| formula | symmetry | theory | C66 [GPa] |
|---|---|---|---|
| ZnGeSbAs | I2_12_12_1, no. 24 | ML-r2SCAN+rVV10 | 45.3 |